Machine-learning estimates, not calculations

quartz-type GeO2, pair made of Ge-site Hf and O-site S by surrogate DFT-HSE06 (remark: shallow levels aren't counted) → (1+/0) defect level above the top of the valence band 2 eV
β-Ga2O3, pair made of a Ga vacancy and a C interstitial defect by estimated DFT-HSE06 (remark: shallow levels aren't counted) → (0/1−) defect level above the top of the valence band 2.1 eV
cubic GaAs, pair made of Ga-site Be and Ga-site Re by ML-DFT-HSE06 (remark: shallow levels aren't counted) → (1+/0) defect level above the top of the valence band 0.47 eV
monoclinic HfO2 (P21/c), Ba on Hf's site next to interstitial vanadium (V, which isn't a vacancy) by ML-DFT-HSE06 (remark: shallow levels aren't counted) → (3+/1+) defect level above the top of the valence band 0.74 eV